At the ML-hybrid DFT (HSE06) level, a (0001)-oriented surface of Ba₂La₂NiTe₂O₁₂ (R-3, #148) (from the bulk band edges) shows an ionization potential (IP) of 5.52 eV.
According to ML-DFT (r2SCAN), the (100) surface of Ag2HgGeS4 (I-4) (from the bulk band edges) has an ionization potential (IP) of 6.14 eV.
At the ML-hybrid DFT (HSE06) level, a (10-10)-oriented surface of BaV₄O₁₁ (P6₃22, #182) (from the bulk band edges) shows an ionization potential (IP) of 9.13 eV.
According to ML-hybrid DFT (HSE06), a (2 1 0)-oriented surface of KTlRe₂O₈ (I-4, #82) (from the bulk band edges) has an ionization potential (IP) of 7.73 eV.